Machine-learning estimates, not calculations

P63/mmc MnBi(10-10) on P21/m Nb2Se3(10-1)
functional: estimated r2SCAN+rVV10
work of separation: 0.4 J m-2